Machine-learning estimates, not calculations

Cmcm ScGe$_{2}$(010)/P6$_{3}$mc GaN(11$\bar{2}$0) interface; ML-predicted r2SCAN+rVV10 (remark: this method failed a lab check: work of separation); work of separation 3.1 J m⁻²
P6$_{3}$/mmc ScTe(10$\bar{1}$0)/P6$_{3}$/mmc Nb$_{2}$AlC(0001) interface; ML-predicted r2SCAN+rVV10; work of separation 1.6 J m⁻²
Pm$\bar{3}$m CsBr(110)/I$\bar{4}$2d CuGaTe$_{2}$(110) interface; ML-predicted r2SCAN+rVV10; work of separation 0.2 J m⁻²
P$\bar{3}$m1 TiSe$_{2}$(0001)/P$\bar{3}$m1 PtSe$_{2}$(0001) interface; ML-predicted r2SCAN+rVV10; work of separation 0.3 J m⁻²
R$\bar{3}$c CaCO$_{3}$(0001)/R$\bar{3}$m YOF(0001) interface; ML-predicted r2SCAN+rVV10; work of separation 0.6 J m⁻²
Fm$\bar{3}$m Co$_{2}$MnSn(110)/P6/mmm TaB$_{2}$(10$\bar{1}$1) interface; ML-predicted r2SCAN+rVV10; work of separation 3.5 J m⁻²
Os(0001) on LaAlO3(11−20) (rhombohedral perovskite structure); ML-predicted r2SCAN+rVV10 (remark: this method failed a lab check: a work of adhesion's change between two substrates); work of separation 1.5 J m⁻²
P4$_{2}$/mnm IrO$_{2}$(100)/F$\bar{4}$3m BeSe(110) interface; ML-predicted r2SCAN+rVV10 (remark: this method failed a lab check: work of separation); work of separation 1.7 J m⁻²